| Compound | Space group | System | Functional | Remark | Result |
|---|---|---|---|---|---|
| Ca2Zr3Al15 | I4mm | neutral Al vacancy, Al-rich | ML-DFT (r2SCAN) | - | formation energy 0.93 eV |
| Be(0001)/Pt2Si(101) (ThH2 type) | - | - | ML-r2SCAN+rVV10 | this method failed a lab check | work of separation 2.85 J/m² |
| Bi(0001)/Ta2O5(110) (B-type pentoxide type) | - | - | ML-r2SCAN+rVV10 with HSE06 band edges | - | Schottky barrier Φn 2.15 eV |
| Re3Ru/a-HfO2 stack | - | - | ML-DFT (r2SCAN) | a learned potential made the glass | W_sep (unrelaxed) 2.41 J/m² |
| In0.0625Al0.8125Ga0.125N/In0.1875Al0.8125N on GaN(0001) | - | - | ML-HSE06 + SOC | this method failed a lab check | CBO (In0.1875Al0.8125N − In0.0625Al0.8125Ga0.125N) -0.49 eV |
| hexagonal TmNa3Si2O7 | P63, No. 173 | (11-20) surface, from the bulk band edges | ML-DFT (r2SCAN) | 4f levels left out | ionization potential (IP) 5.28 eV |
| 1L ZrSe2 in contact with NbN(100) | - | - | ML-r2SCAN+rVV10 | - | Wad (unrelaxed) 1.42 J/m² |
| amorphous SiO2/HfO2 interface modified by an oxide layer of 75 at.% Nb and 25 at.% Na on a cation basis | - | - | ML-DFT (r2SCAN) | a learned potential made the glass; this method failed a lab check; the HfO2 is largely crystalline | Vt shift -0.650 V |
| amorphous SiO2/HfO2 interface modified by an oxide layer of 50 at.% Cs and 50 at.% Y on a cation basis | - | - | ML-DFT (r2SCAN) | a learned potential made the glass; this method failed a lab check; the HfO2 is largely crystalline | Vt shift -1.211 V |
| orthorhombic Ni6RuGa intermetallic | Fmmm, No. 69 | - | ML-DFT (r2SCAN) | - | heat of formation -0.06 eV atom⁻¹ |
| orthorhombic MgN2H6Br2 | Imma, No. 74 | - | ML-hybrid DFT (HSE06) | - | estimated Eg 5.49 eV |
| triclinic Cu8Hf3Lu4SiSe18 | P-1, No. 2 | - | ML-DFT (r2SCAN) | - | heat of formation -1.10 eV atom⁻¹ |
| Ti4WIr | P-3m1 | - | ML-DFT (r2SCAN) | - | plasma frequency 3.50 eV |
| NbGaSi | Cmcm | (111) surface | an ML model of the study of adsorption in HSE06+D4 (starting from r2SCAN's structures) | - | HSE06-D4 adsorption energy of H2O -0.76 eV |
| Sc3In/ZnO(000-1) metal-semiconductor junction | - | - | ML-r2SCAN with HSE06 band edges | this method failed a lab check | Schottky barrier Φn -0.16 eV |
| monoclinic Zn2Ge2AsP3 | C2, No. 5 | point defect Va_P | ML-DD-RSH-CAM | further charges may be stable | (1+/0) thermodynamic transition level above the valence band edge 0.51 eV |
| hexagonal potassium neodymium fluoride (KNdF4) | P-6, No. 174 | (30-32) surface, from the bulk band edges | ML-hybrid DFT (HSE06) | 4f levels left out | ionization potential (IP) 9.57 eV |
| InSb with an a-Ga0.5Si0.5O1.07N0.46 overlayer | - | - | ML-r2SCAN with hybrid band edges | a learned potential made the glass; this method failed a lab check | conduction-band offset ΔEc (Ga0.5Si0.5O1.07N0.46 relative to InSb) 2.65 eV |
| BiAl0.25Sc0.75O3/LaInO3 interface, coherently strained to (001)-oriented PbZr0.25Sn0.75O3 | - | - | an ML model of a dielectric-dependent hybrid + SOC | this method failed a lab check | VBO (BiAl0.25Sc0.75O3 − LaInO3) 0.63 eV |
| orthorhombic strontium rhodium ruthenium germanide (Sr2Rh2RuGe3) | Amm2, No. 38 | - | ML-DFT (r2SCAN) | - | plasma frequency 3.21 eV |
| tetragonal Sr2As5O9 | P4/mmm, No. 123 | - | ML-DFT (r2SCAN) | - | estimated Eg 0.00 eV |
| monoclinic tetraarsenic tetrasulfide (As4S4) | P21/c, No. 14 | point defect P_S | an ML model of the study of a defect (r2SCAN+rVV10, against HSE06's band edges) | further charges may be stable | ΔEf of the defect at midgap under optimal growth conditions for its formation 1.15 eV |
| BaCu2SiS4 | C2221 | - | ML-r2SCAN and r2SCAN+rVV10 | - | low-frequency dielectric constant 9.9 |
| triclinic CsN3O8 | P1, No. 1 | - | ML-r2SCAN+rVV10 | - | heat of formation -0.61 eV atom⁻¹ |